Neural-network predictions for possibly hypothetical materials:

ML-r2SCAN meta-GGA run on LaAl4Te8 in R-3m finished: magnetic moment = 0.004 μB per atom